Rough figures, taken from calculations and perturbed at random

Formula, Case, Method, Binding energy E_b for (Ta_Hf–H_i)[-] formed from Ta_Hf[0] + H_i[-] (positive means attraction) [eV]
monoclinic hafnium(IV) oxide, defect pair of a hydrogen interstitial defect and a tantalum dopant on a hafnium site, approximate HSE06, -0.02